Rough figures, taken from calculations and perturbed at random

zinc-blende boron arsenide, diffusion of the Hf_B-Vac_B complex, -2 charge state
functional: approximate HSE
remark: In r2SCAN the search met a form with two or more host atoms on other elements' sites, 1.5 eV under the path's top; In r2SCAN, at the lowest form, the triplet lies only +0.37 eV from the closed shell before it relaxes, and it has a path only in the smaller cell
Em (3D): 3.4 eV

CaF2 [Fm-3m], Sn migration by the interstitial mechanism, fluorite-type, charge +2
functional: approximate r²SCAN
remark: r2SCAN's barrier changed by -0.37 eV from the smaller supercell to the larger, so it may not be converged in the cell's size
Em (3D): 3 eV

α-quartz germania, Zr diffusing interstitially, +4 charge state
functional: approximate HSE
migration energy along [0 0 1]: 1.12 eV

wurtzite aluminum nitride, Ni diffusing interstitially, +2 charge state, unpaired electrons: 2
functional: approximate r²SCAN
migration energy in the (0 0 1) plane: 1.86 eV

hexagonal lanthana, Mg diffusing interstitially, +2 charge state
functional: approximate r²SCAN
remark: The lowest form's or the saddle's largest moves, in the smaller cell and then in HSE06, add up to over 0.8 Å, so HSE06's value is less sure
migration energy in the (0 0 1) plane: 0.93 eV

ordered ferroelectric HZO, Au diffusing interstitially, +3 charge state
functional: approximate r²SCAN
remark: r2SCAN's barrier changed by +0.33 eV from the smaller supercell to the larger, so it may not be converged in the cell's size
migration energy along [1 0 0]: 1.85 eV

YOF [R-3m], Ni migration by the interstitial mechanism, rhombohedral, charge 0
functional: approximate HSE
migration energy in the (0 0 1) plane: 0.6 eV

4H-silicon carbide, Fe diffusing interstitially, +2 charge state
functional: approximate r²SCAN
remark: At the highest saddle the closed shell isn't the lowest electronic state; If the spin changes on the way, to 4 unpaired electrons, the barrier in r2SCAN could be as low as 2.48 eV; If the spin changes on the way, to 4 unpaired electrons, the barrier in HSE06 could be as low as 2.27 eV; If the spin changes on the way, to 2 unpaired electrons, the barrier in r2SCAN in the smaller cell could be as low as 2.63 eV
migration energy in the (0 0 1) plane: 3.26 eV

ZnS [F-43m], Sn migration by the vacancy mechanism, zinc-blende, on Zn's site, paired with a vacancy of Zn, charge 0
functional: approximate HSE
Em (3D): 0.9 eV

ZrO2 [P21/c], Cl migration by the vacancy mechanism, monoclinic, on O's site, paired with a vacancy of O, charge +1
functional: approximate r²SCAN
remark: At the highest saddle the closed shell isn't the lowest electronic state
migration energy in the (1 0 0) plane: 2.85 eV

hexagonal boron nitride, Br diffusing interstitially, -1 charge state
functional: approximate HSE
migration energy in the (0 0 1) plane: 0.03 eV

bcc molybdenum, diffusion of the Re_Mo-Vac_Mo complex
functional: approximate r²SCAN
Em (3D): 1.77 eV

garnet YAG, C diffusing interstitially, -2 charge state
functional: approximate HSE
Em (3D): 1.32 eV

rock-salt zirconium nitride, diffusion of the Mo_Zr-Vac_Zr complex
functional: approximate r²SCAN
remark: The lowest form has the vacancy as far from the guest as the definition allows, so they may repel, and be kept together only by the definition
Em (3D): 4.13 eV

β-silicon nitride, Ag diffusing interstitially, neutral, unpaired electrons: 1
functional: approximate r²SCAN
migration energy along [0 0 1]: 0.21 eV

fcc platinum, diffusion of the Sn_Pt-Vac_Pt complex
functional: approximate r²SCAN
Em (3D): 1.17 eV

orthorhombic disilicon dinitride oxide, Cr diffusing interstitially, +2 charge state, unpaired electrons: 4
functional: approximate HSE
migration energy along [0 0 1]: 0.42 eV

zinc-blende gallium phosphide, Co diffusing interstitially, neutral, unpaired electrons: 1
functional: approximate r²SCAN
remark: The search reached its limit of time before it had tried every likely hop, so a lower path is likelier than usual
Em (3D): 0.25 eV

BeO [P63mc], N migration by the interstitial mechanism, wurtzite, charge -1
functional: approximate r²SCAN
Em (3D): 1.9 eV

diamond-cubic germanium, Hf diffusing interstitially, +2 charge state, unpaired electrons: 2
functional: approximate r²SCAN
Em (3D): 1.62 eV

bixbyite scandia, diffusion of the B_Sc-Vac_Sc complex, -3 charge state
functional: approximate r²SCAN
Em (3D): 2.28 eV

α-quartz silica, Br diffusing interstitially, +1 charge state
functional: approximate r²SCAN
migration energy along [0 0 1]: 0.92 eV

HfO2 [P21/c], N migration by the interstitial mechanism, monoclinic, charge -3
functional: approximate r²SCAN
remark: The r2SCAN search in 96 sites also met a path whose top is at only about 1.3 eV
migration energy in the (1 0 0) plane: 2.03 eV

zircon-type ZrSiO4, B diffusing interstitially, +3 charge state
functional: approximate HSE
migration energy along [0 0 1]: 0.72 eV

rock-salt tantalum carbide, diffusion of the Pt_Ta-Vac_Ta complex
functional: approximate r²SCAN
remark: The search reached its limit of time before it had tried every likely hop, so a lower path is likelier than usual; The lowest form has the vacancy as far from the guest as the definition allows, so they may repel, and be kept together only by the definition
Em (3D): 4.18 eV